Surrogate-model predictions

Calculations on ThP (100) (Fm-3m) on a NaH (100) (Fm-3m) substrate with ML-r2SCAN+rVV10 (remark: this method failed a lab check: work of separation) yield an ideal work of separation of 0.5 J/m^2.
Calculations on ScPt (110) (Pm-3m) on an YPtSb (110) (F-43m) substrate with ML-r2SCAN+rVV10 (remark: this method failed a lab check: work of separation) yield an ideal work of separation of 2.3 J/m^2.
With ML-r2SCAN+rVV10, we obtain for P63mc MoN(10-10) on Fm-3m TbN(100) (remark: this method failed a lab check: work of separation) an ideal work of separation of 2.3 J/m^2.
With ML-r2SCAN+rVV10, we obtain for TaN (100) (Fm-3m) on a ScAl3 (100) (Pm-3m) substrate an ideal work of separation of 2.2 J/m^2.
Calculations on Na (100) (Im-3m) on a Pb2ZrTiO6 (110) (I4mm) [perovskite (100)] substrate with ML-r2SCAN+rVV10 (remark: this method failed a lab check: work of separation) yield an ideal work of separation of 1.3 J/m^2.
Calculations on Nb3S4 (10-10) (P6_3/m) on a ZnAl2S4 (110) (Fd-3m) substrate with ML-r2SCAN+rVV10 (remark: this method failed a lab check: work of separation) yield an ideal work of separation of 1 J/m^2.
Calculations on P63/mmc Co(0001) on Fm-3m Na2O(111) with ML-r2SCAN+rVV10 (remark: this method failed a lab check: work of separation) yield an ideal work of separation of 0.6 J/m^2.
With ML-r2SCAN+rVV10, we obtain for NbRh3 (100) (Pm-3m) on a Ba2In2O5 (100) (Ima2) substrate (remark: this method failed a lab check: work of separation) an ideal work of separation of 2.7 J/m^2.
Calculations on Cr(110) on CoSi2(111) (fluorite structure) with ML-r2SCAN+rVV10 (remark: this method has passed no lab check, and failed one on pairs that react) yield an ideal work of separation of 3.9 J/m^2.
Calculations on CuAu(101) on CaO(110) (rock salt structure) with ML-r2SCAN+rVV10 (remark: this method failed a lab check: a work of adhesion's change between two substrates) yield an ideal work of separation of 1.5 J/m^2.
Calculations on P6/mmm CoSn(10-10) on Pmmn Cu3Al(021) with ML-r2SCAN+rVV10 yield an ideal work of separation of 3.3 J/m^2.
With ML-r2SCAN+rVV10, we obtain for I4/mcm Ba3SiO5(112) on Pnma Ca2Si(011) an ideal work of separation of 1.6 J/m^2.
Calculations on GeS (001) (Pnma) on a PbSb2O6 (10-12) (P-31m) substrate with ML-r2SCAN+rVV10 yield an ideal work of separation of 0.9 J/m^2.
Calculations on MoO2 (100) (P2_1/c) on a TiAl (101) (P4/mmm) substrate with ML-r2SCAN+rVV10 yield an ideal work of separation of 3.2 J/m^2.
With ML-r2SCAN+rVV10, we obtain for Pnma TiSi(110) on P63/mmc Tm(0001) an ideal work of separation of 3 J/m^2.
Calculations on V3Sn (111) (Pm-3n) on a SrO (100) (Fm-3m) substrate with ML-r2SCAN+rVV10 (remark: this method failed a lab check: work of separation) yield an ideal work of separation of 1.7 J/m^2.